Approximate values from a learned model (not simulated directly)

[ML-r2SCAN] Cs2HfZnCu2S5 in Pccn: predicted band gap = 1.77 eV
[ML-r2SCAN] InAlTeS₆ in No. 163: conduction-band effective mass = 0.45 m₀
[ML-r2SCAN+rVV10] SrLa₃SbSe₄ in No. 129: bulk elastic modulus = 60 GPa
[ML-r2SCAN] Na₂Ni₂Ge₂O₇ in No. 40: average LTC at 300 K excluding isotope scattering, from r2SCAN Boltzmann transport calculations = 2.79 W m⁻¹ K⁻¹
[ML-r2SCAN] tricobalt carbide (Co₃C) in No. 182, (10-11) surface plane: energy of adsorption of NH₂ (r²SCAN meta-GGA) = -0.66 eV
[ML-r2SCAN] Cu₂InAlSe₃S in No. 1: hole effective mass = 0.93 m₀
[an ML model of a learned potential] amorphous Ga13Si13S63Te11: mass per unit volume = 2.73 g/cm³
[ML-r2SCAN+rVV10 with HSE06 band edges] cubic Rb₂S (110) deposited on TiO₂ (100) (P4₂/mnm): valence band offset ΔEv (positive if lower in TiO₂) = 1.81 eV
[ML-r2SCAN] Ru₅Ni₄Pd in No. 1: predicted band gap = 0.00 eV
[ML-r2SCAN+rVV10] a-Y₂₁Ge₃Te₇₆ (remark: a learned potential made the glass): formation energy = -0.45 eV atom⁻¹
[ML-r2SCAN with hybrid band edges] film of a-Al₀.₉Si₀.₁O₁.₃₃Sb₀.₁₅ on GaN (remark: a learned potential made the glass; this method failed a lab check): CBO (Al₀.₉Si₀.₁O₁.₃₃Sb₀.₁₅ relative to GaN) = 2.13 eV
[ML-HSE06 on a learned potential's paths] germanium nitride (Ge₃N₄) in No. 11, diffusion of interstitial germanium, ion charge: 1, path: the easiest: activation energy for migration = 1.16 eV
[ML-r2SCAN+U] ZrNi₇SnO₁₅ in No. 14: predicted band gap = 0.22 eV
[ML-r2SCAN+rVV10 with HSE06 band edges] tetragonal Ti₅Si₄ (100)/LaFeO₃ (001) (Pcca) (remark: this method failed a lab check): Schottky barrier Φn = 1.12 eV
[ML-HSE06] Ca7CdZn8O16 in Cm, (20-1) surface, from the bulk band edges: valence band maximum below the vacuum level = 5.67 eV
[ML-HSE06] (0001) BaGa₂O(BO₃)₂ surface in No. 155, from the bulk band edges: valence band maximum below the vacuum level = 5.30 eV